# A fitted model's guesses for known or invented materials (not calculations)

Task: estimate the ML-r²SCAN result for a neutral N vacancy in C24H12N2S2 (P-1) (N-rich).
Answer: formation energy 2.12 eV

Task: estimate the ML-r²SCAN result for a V_O⁰ center in BiY₃O₆ (C2) (O-rich regime).
Answer: formation energy 4.52 eV

Q: What does ML-r²SCAN give for a V_Sn⁰ center in SrTa₄Sn₂ (I4/mcm) (Sn-rich regime)?
A: The formation energy is 3.31 eV.

Task: estimate the ML-r²SCAN result for a V_Al⁰ center in Co₄Al₃N₂ (P4/mmm) (Al-rich regime).
Answer: formation energy 2.32 eV

Task: estimate the ML-r²SCAN+rVV10 result for a V_O⁰ center in Li₅AsO (C2/c) (O-rich regime).
Answer: formation energy 6.76 eV

Q: What does ML-r²SCAN give for a neutral Ga vacancy in ZnGaPbIO7 (P-421c) (Ga-rich)?
A: The formation energy is 8.23 eV.

Q: What does ML-r²SCAN give for a V_As⁰ center in ordered ZnSiAs₁.₅P₀.₅ (C2) (As-rich regime)?
A: The formation energy is 3.10 eV.

Q: What does ML-r²SCAN give for a V_Te⁰ center in Tl₄(SeO₄)Te (P2₁3) (Te-rich regime)?
A: The formation energy is 1.64 eV.

Q: What does ML-r²SCAN+rVV10 give for a V_S⁰ center in Cu₃GeS₄ (I-42m) (S-rich regime)?
A: The formation energy is 1.88 eV.

Task: estimate the ML-r²SCAN result for a V_Al⁰ center in Sr₃Al₂Ge₂ (Immm) (Al-rich regime).
Answer: formation energy 1.58 eV

Task: estimate the ML-r²SCAN+U result for a neutral O vacancy in RbRuTeO6 (P312) (O-rich).
Answer: formation energy 2.42 eV

Task: estimate the ML-r²SCAN+rVV10 result for a V_Te⁰ center in Mg₃MnTe₄ (I-42m) (Te-rich regime).
Answer: formation energy 3.98 eV

Task: estimate the ML-r²SCAN result for a V_Nb⁰ center in Sc₆Nb₂InGe₄B₃ (Pc) (Nb-rich regime).
Answer: formation energy 3.78 eV

Q: What does ML-r²SCAN give for a V_K⁰ center in K₂ReOCl₅ (Pnma) (K-rich regime)?
A: The formation energy is 4.38 eV.

Task: estimate the ML-r²SCAN result for a neutral O vacancy in MgSiTeO6 (P42nm) (O-rich).
Answer: formation energy 2.80 eV

Q: What does ML-r²SCAN+rVV10 give for a V_Au⁰ center in Na₂AuAs (Cmcm) (Au-rich regime)?
A: The formation energy is 1.39 eV.

Task: estimate the ML-r²SCAN result for a V_Hf⁰ center in Ga₄HfO₈ (C2/m) (Hf-rich regime).
Answer: formation energy 16.49 eV

Q: What does ML-r²SCAN+U give for a v_W⁰ center in V₂WO₆ (P4₂/mnm) (W-rich regime)?
A: The formation energy is 4.88 eV.

Q: What does ML-r²SCAN give for a neutral N vacancy in Ca3InN (Cmcm) (N-rich)?
A: The formation energy is 2.19 eV.

Task: estimate the ML-r²SCAN result for a V_Ag⁰ center in Y₃ZrAg₂ (P4/mmm) (Ag-rich regime).
Answer: formation energy 1.25 eV

Q: What does ML-r²SCAN give for a V_O⁰ center in Na₃In₂GaO₆ (C2/m) (O-rich regime)?
A: The formation energy is 4.85 eV.

Q: What does ML-r²SCAN give for a V_Rh⁰ center in Lu₂ZnRhO₆ (P2₁/c) (Rh-rich regime)?
A: The formation energy is 4.77 eV.

Task: estimate the ML-r²SCAN result for a V_B⁰ center in Ti₃BN (Pmn2₁) (B-rich regime).
Answer: formation energy 2.83 eV

Task: estimate the ML-r²SCAN result for a V_N⁰ center in Zn₃CoTaN₄ (Pnma) (N-rich regime).
Answer: formation energy 1.87 eV

Q: What does ML-r²SCAN give for a V_O⁰ center in YAsO₃ (C2/c) (O-rich regime)?
A: The formation energy is 4.05 eV.

Task: estimate the ML-r²SCAN+rVV10 result for a neutral Zr vacancy in Zr6MnZn2S30 (P21212) (Zr-rich).
Answer: formation energy 7.26 eV

Task: estimate the ML-r²SCAN+rVV10 result for a neutral S vacancy in Sr3LaGa2Au5S10 (P321) (S-rich).
Answer: formation energy 2.03 eV

Task: estimate the ML-r²SCAN result for a V_Co⁰ center in Hf₂ZrCo₂ (P4/mbm) (Co-rich regime).
Answer: formation energy 1.23 eV

Q: What does ML-r²SCAN give for a V_Ir⁰ center in Ir₃Au₄In (I4/mmm) (Ir-rich regime)?
A: The formation energy is -0.17 eV.

Task: estimate the ML-r²SCAN result for a V_Sc⁰ center in Sc₄ZrRh (C2/m) (Sc-rich regime).
Answer: formation energy 1.92 eV

Task: estimate the ML-r²SCAN result for a neutral Pd vacancy in OPdSb2 (R-3m) (Pd-rich).
Answer: formation energy 1.37 eV

Task: estimate the ML-r²SCAN result for a V_Pd⁰ center in ZrPdRh₃ (Pm-3n) (Pd-rich regime).
Answer: formation energy 2.02 eV